Q: What does ML-r2SCAN+U shifted to the HSE06 gap give for Na2MgZnF6 (Fddd)?
A: The photon energy at which the direct absorption coefficient reaches 10 μm⁻¹ is 9.14 eV.